Learned estimates of DFT results for real and hypothetical materials.

Q: What does ML-r2SCAN+D3 give for amorphous Ge–Si–Se (28 at.% Ge, 11 at.% Si and 61 at.% Se) (remark: a learned potential made the glass)?
A: The formation energy per atom is -0.25 eV/atom.

Task: estimate the ML-r2SCAN+D3 result for amorphous Ga–Si–Se (5 at.% Ga, 14 at.% Si and 81 at.% Se) (remark: a learned potential made the glass).
Answer: formation energy per atom -0.19 eV/atom

Task: estimate the ML-DFT (r2SCAN) result for amorphous Si-Sc-O-N (cation ratio Si:Sc = 76:24, N/(N+O) = 0.4) (remark: a learned potential made the glass).
Answer: formation energy per atom -2.27 eV/atom

Q: What does ML-DFT (r2SCAN) give for amorphous Si-Ta-O-N (cation ratio Si:Ta = 66:34, N/(N+O) = 0.2) (remark: a learned potential made the glass)?
A: The formation energy per atom is -2.46 eV/atom.

Q: What does ML-DFT (r2SCAN) give for amorphous AlScSiO<sub>x</sub> (Al:Sc:Si = 46:37:17) (remark: a learned potential made the glass)?
A: The formation energy per atom is -3.29 eV/atom.

Task: estimate the ML-r2SCAN+D3 result for amorphous Ga–Si–Se–S (8 at.% Ga, 13 at.% Si, 53 at.% Se and 26 at.% S) (remark: a learned potential made the glass).
Answer: formation energy per atom -0.26 eV/atom

Q: What does ML-DFT (r2SCAN) give for amorphous Sb90Sr10 oxide (remark: a learned potential made the glass)?
A: The formation energy per atom is -1.89 eV/atom.

Q: What does ML-r2SCAN+D3 give for amorphous Ga39Sb7Se54 (remark: a learned potential made the glass)?
A: The formation energy per atom is -0.54 eV/atom.